Estimated by a model fitted to DFT

P-6m2 TaN(10-10) on Pnnm In4Se3(010)
functional: ML-estimated r2SCAN+rVV10
remark: this method failed a lab check: work of separation
work of interfacial separation: 0.4 J m-2

film of PbTe(110) on Si(100)
functional: ML-estimated r2SCAN+rVV10
work of interfacial separation: 1.24 J m-2

film of Pd3Te2(010) on NbSi2(10-10)
functional: ML-estimated r2SCAN+rVV10
work of interfacial separation: 2.97 J m-2

film of MgBr2(0001) on Ag3PSe4(010)
functional: ML-estimated r2SCAN+rVV10
work of interfacial separation: 0.21 J m-2

Mg(0001) on WSi2(101) (molybdenum disilicide structure)
functional: ML-estimated r2SCAN+rVV10
remark: this method has passed no lab check, and failed one on pairs that react
work of separation (WoS): 2.09 J m-2

film of Ru2Si(001) on Ba2CaWO6(101)
functional: ML-estimated r2SCAN+rVV10
remark: this method failed a lab check: work of separation
work of interfacial separation: 1.32 J m-2

film of Ru2B3(10-12) on WSe2(0001)
functional: ML-estimated r2SCAN+rVV10
remark: this method failed a lab check: work of separation
work of interfacial separation: 0.89 J m-2

R-3m Ba2NF(10-14) on P-1 In4Sn3O12(001)
functional: ML-estimated r2SCAN+rVV10
work of interfacial separation: 1.58 J m-2

I4/mmm TiGa3(101) on P-3m1 AgScSe2(10-12)
functional: ML-estimated r2SCAN+rVV10
remark: this method failed a lab check: work of separation
work of interfacial separation: 1.39 J m-2

Cmcm VB(001) on Pm-3m BaZrO3(110)
functional: ML-estimated r2SCAN+rVV10
remark: this method failed a lab check: work of separation
work of interfacial separation: 1.77 J m-2

film of NiSb2(101) on Ga3PO7(11-20)
functional: ML-estimated r2SCAN+rVV10
remark: this method failed a lab check: work of separation
work of interfacial separation: 1.5 J m-2

film of Pt2Si(100) on TiB(101)
functional: ML-estimated r2SCAN+rVV10
work of interfacial separation: 4.5 J m-2